MgCoMo2O8 in Pc / ML-HSE06 hybrid DFT / electronic permittivity: 3.89
Rb2Li2HfTe4 in C222 / ML-r2SCAN meta-GGA / electronic permittivity by r2SCAN: 4.52
SrSiTeO6 in P3m1 / ML-HSE06 hybrid DFT / electronic permittivity: 3.05
Mg8BeZn3Te12 in P1 / ML-r2SCAN meta-GGA / electronic permittivity by r2SCAN: 5.77
Sm2Hf2O7 pyrochlore / ML-GGA-PBEsol / electronic permittivity: 4.72
AgTl4GaAl4Ge5O20 in P-4 / ML-HSE06 hybrid DFT / electronic permittivity: 2.97
ErSeP4 in I4122 / ML-HSE06 hybrid DFT / electronic permittivity: 9.4
Cs2NaGaF6 in P-3m1 / ML-HSE06 hybrid DFT / electronic permittivity: 2.10
Ta15YO32 in P1 / ML-HSE06 hybrid DFT / electronic permittivity: 6.50
Sc3O4Cl in I-43m / ML-r2SCAN meta-GGA / electronic permittivity: 4.00
NbVO2F6 in Imm2 / ML-r2SCAN and HSE06 / electronic permittivity: 2.58
Cs2PbS3 in P-1 / ML-r2SCAN meta-GGA / electronic permittivity: 3.88